Compound, Symmetry, System, Theory, Remark, Result
K5Sn2P5Pb3O20, P3, -, ML-r2SCAN + spin-orbit coupling, -, linear spin-splitting coefficient of the conduction band 0.2453 eV Å
ScGaTeO6, P-31c, -, ML-r²SCAN, -, phonon band center 405 cm-1
Y4Rh7Ga6, Im-3m, -, ML-r²SCAN, "probably metallic, and in good metals electrons carry most of the heat", glass limit of κ_lat 0.86 W/(m·K)
Fe7Au, Im-3m, -, ML-r²SCAN, -, LSPR quality factor −ε′/ε″ (λ = 633 nm) 0.26
TaW2Ga, P1, -, ML-r²SCAN, -, net spin moment 0.000 μB/atom
PbCa31S32, P-43m, -, ML-r²SCAN, -, cohesive energy E_c 4.84 eV atom⁻¹
Co2HfMn, Fm-3m, -, ML-r²SCAN, -, energy gain of the FM state over the most stable alternative spin configuration 106 meV per magnetic atom
CeAuSr, Pnma, -, ML-r²SCAN, -, stiffness coefficient c12 26 GPa
Y2CoZrO6, P21/c, evaluated at temperature T = 300 K, ML-r2SCAN+U, -, 50% thermal conductivity accumulation frequency 63.0 cm-1
YAgSe2, P-421m, neutral Vac_Ag defect, ML-r²SCAN, -, change in total supercell magnetisation on introducing a vacancy -0.003 Bohr magnetons
Li3P3H16C3O11, Pm, -, ML-r²SCAN, -, r2SCAN band gap without spin-orbit coupling 6.26 eV
C8H8N2S, P-1, -, ML-r2SCAN+rVV10, -, θ_D 306 K